Machine-learning estimates, not calculations

| Formula | Space group | System | Functional | Remark | (2−/3−) level relative to the valence band maximum [eV] |
|---|---|---|---|---|---|
| HfO2 | Pca21 | Ti on Hf's site next to interstitial H | ML-estimated DFT-HSE06 | shallow levels aren't counted | 5.26 |